Machine-learning estimates for possibly hypothetical materials:

Calculations on a cubic terbium arsenide (100)/cubic aluminum arsenide (100) stack, fit 2 with ML-r2SCAN+rVV10 yield a minimum interfacial distance of 2.5 Å. Calculations on C6H2BrF3 (space group Pc, no. 7) with ML-r2SCAN+rVV10 and r2SCAN yield a highest infrared-active longitudinal optical mode frequency of 2940 cm⁻¹. Calculations on Sr2ScSbO6 (space group I4/m, no. 87) with ML-r2SCAN meta-GGA yield a highest infrared-active longitudinal optical mode frequency of 762 cm⁻¹. With ML-r2SCAN meta-GGA, we obtain for Sc4RhZn3 (space group Pmmm, no. 47) a bulk-to-shear modulus ratio of 1.9. Calculations on V(Gd) in Zn(GdF4)2 (space group C2/m, no. 12) (optimal growth conditions for forming the defect) with ML-r2SCAN with HSE06 band edges (remark: further charges may be stable) yield a formation energy at the VBM for charge state +1 of 4.2 eV. With ML-r2SCAN + SOC, we obtain for Sr2TiZrO6 (space group Fm-3m) a conduction-band spin-splitting coefficient α of 0.000 eV Å. Calculations on OMg2SnZn (space group P4/mmm, no. 123) with ML-r2SCAN meta-GGA yield a spectral reflectance R(λ) at 550 nm of 55 %. With ML-r2SCAN meta-GGA, we obtain for Sn2TeAt2 (space group R-3m, no. 166) a r2SCAN gap without SOC of 0.8 eV.